Surrogate-model predictions

{"compound": "ZrO2 (zirconia)", "space_group": "P42/nmc, tetragonal", "system": "interstitial gallium (Ga_i) diffusion, tetragonal, charge state +1", "method": "ML-estimated r2SCAN", "migration barrier [eV]": 1.54}